Rough figures, taken from calculations and perturbed at random

When a carbon–niobium defect pair (C_O–Nb_Hf) in monoclinic hafnia is calculated with approximate HSE (remark: C_O–Nb_Hf(+7) may not be converged; the host may rearrange around C_O(+6); C_O(+6) may not be converged), the binding energy Eb ((C_O-Nb_Hf)^{7+} from C_O^{6+} + Nb_Hf^{+}, positive = bound) is -0.98 eV.